Machine-learning estimates, not calculations

formula, theory, remark, work of separation [J/m²]
Ir(001) in contact with MoO2(−101) (tugarinovite structure), ML-predicted r²SCAN+rVV10, "this method has passed no lab check, and failed one on pairs that react", 2.41
Ta(110) in contact with Si2N2O(110) (sinoite structure), ML-predicted r²SCAN+rVV10, this method failed its lab check, 2.64
hexagonal Pm(0001) on hexagonal LaZn5(10-10), ML-predicted r²SCAN+rVV10, -, 2.59
pyrochlore Bi2Ru2O7(111) on trigonal TiTe2(0001), ML-predicted r²SCAN+rVV10, -, 0.81
orthorhombic Pd3B(001) on tetragonal HgCdTe2(100) [zincblende (110)], ML-predicted r²SCAN+rVV10, this method failed a lab check: work of separation, 1.31